Estimated by a model fitted to DFT

When a barium-on-germanium substitution adjacent to an oxygen-on-germanium substitution in zinc-blende Si₀.₅Ge₀.₅ (an ordered alloy) is calculated with estimated HSE06, the binding energy (positive if they attract) (Ba_Ge(-1) + O_Ge(0) → Ba_Ge–O_Ge(-1)) is 2.02 eV.